Rough figures, taken from calculations and perturbed at random.

The predicted binding energy (positive if they attract) (Y_Hf(+1) + Y_Hf(+1) → Y_Hf–Y_Hf(+2)) for Y at the Hf position neighboring Y at the Hf position in ordered Hf₀.₅Zr₀.₅O₂ (Pc, ordered alloy) (remark: the host may rearrange around Y_Hf–Y_Hf(+2); the host may rearrange around Y_Hf(+1)), using approximate DFT-HSE06, is 0.39 eV.
According to approximate PBE0, the binding energy (positive if they attract) (C_Al(+1) + Mg_Al(0) → C_Al–Mg_Al(+1)) for C at the Al position neighboring Mg at the Al position in α-Al₂O₃ (R3̄c) equals 1.08 eV.
Within the approximate DFT-r2SCAN approximation, the binding energy (positive if they attract) (Sb_Si(+1) + Si_i(-1) → Sb_Si–Si_i(0)) for substitutional Sb neighboring interstitial Si in diamond cubic Si takes the value about 0.5 eV.
The approximate DFT-r2SCAN prediction for the binding energy (positive if they attract) (Al_Zr(-1) + C_O(+2) → Al_Zr–C_O(+1)) of Al on Zr's site next to C on O's site in monoclinic ZrO2 (P21/c) is about 2.08 eV.
We report the approximate DFT-r2SCAN binding energy (positive if they attract) (v_B(-3) + H_i(+1) → v_B–H_i(-2)) for a B vacancy neighboring a H interstitial in BN (F4̄3m) (remark: v_B(-3) may not be converged) as about 7.20 eV.
Method: approximate DFT-HSE06; property: binding energy (positive if they attract) (Lu_Hf(-1) + W_Hf(+2) → Lu_Hf–W_Hf(+1)); structure: Lu on Hf's site next to W on Hf's site in monoclinic HfO2 (P21/c); value: about 0.50 eV.
Here the binding energy (positive if they attract) (Ca_Zr(0) + Ga_Zr(-1) → Ca_Zr–Ga_Zr(-1)) for Ca on Zr's site next to Ga on Zr's site in monoclinic ZrO2 (P21/c) (remark: the host may rearrange around Ca_Zr–Ga_Zr(-1); the host may rearrange around Ca_Zr(0)) is given by approximate DFT-r2SCAN as 0.88 eV.
